Surrogate-model predictions

According to ML-predicted r2SCAN+rVV10, hexagonal VP(10-10)/tetragonal Ti₅Si₄(101) has a work of separation per unit area of 3.3 J m⁻².
At the ML-predicted r2SCAN+rVV10 level, CsCl-type YbPd(111)/cubic Li₂S(111) (remark: this method failed a lab check: work of separation) shows a work of separation per unit area of 0.8 J m⁻².
According to ML-predicted r2SCAN+rVV10, triclinic Ca₂V₂O₇(101)/rhombohedral Al₂O₃(01-12) has a work of separation per unit area of 1.3 J m⁻².
At the ML-predicted r2SCAN+rVV10 level, cubic LaMg(100)/wurtz-kesterite Ag₂ZnSiS₄(010) (remark: this method failed a lab check: work of separation) shows a work of separation per unit area of 1.8 J m⁻².
According to ML-predicted r2SCAN+rVV10, Im-3m Li(110) on P4/nmm LiOH(001) (remark: this method failed a lab check: work of separation) has a work of separation per unit area of 0.4 J m⁻².
At the ML-predicted r2SCAN+rVV10 level, β′-NbRu(110)/cubic TbHg(110) shows a work of separation per unit area of 3.2 J m⁻².
At the ML-predicted r2SCAN+rVV10 level, Hf(0001) on Li₂CO₃(001) (remark: this method failed a lab check: a work of adhesion's change between two substrates) shows an interface separation energy of 0.5 J m⁻².
According to ML-predicted r2SCAN+rVV10, Pm-3m LiTl(111) on I4/mcm CuAl2(110) has a work of separation per unit area of 1.7 J m⁻².
At the ML-predicted r2SCAN+rVV10 level, tetragonal W₅Si₃(110)/WC-type MoP(0001) shows a work of separation per unit area of 5 J m⁻².
At the ML-predicted r2SCAN+rVV10 level, orthorhombic Pd₇Se₄(100)/cubic YIr₂(100) shows a work of separation per unit area of 3.5 J m⁻².
According to ML-predicted r2SCAN+rVV10, orthorhombic V₃B₄(001)/monoclinic Ga₂O₃(100) (remark: this method failed a lab check: work of separation) has a work of separation per unit area of 2.7 J m⁻².
According to ML-predicted r2SCAN+rVV10, tetragonal HfO₂(001)/cubic KNiF₃(100) has a work of separation per unit area of 1 J m⁻².
According to ML-predicted r2SCAN+rVV10, hexagonal NbN(10-10)/cubic ScAs(100) has a work of separation per unit area of 0.9 J m⁻².
According to ML-predicted r2SCAN+rVV10, monoclinic NbTe₂(20-1)/cubic LiBr(100) (remark: this method failed a lab check: work of separation) has a work of separation per unit area of 0.2 J m⁻².
According to ML-predicted r2SCAN+rVV10, Pt₃Sn(111) on ZnWO₄(010) (remark: this method failed a lab check: a work of adhesion's change between two substrates) has an interface separation energy of 0.7 J m⁻².
According to ML-predicted r2SCAN+rVV10, tetragonal MoO₂(101)/rocksaline MgMoN₂(0001) (remark: this method failed a lab check: work of separation) has a work of separation per unit area of 2.8 J m⁻².